GeTeSe₄ in P2₁/c; ML-r²SCAN+rVV10; heat of formation: -0.1 eV per atom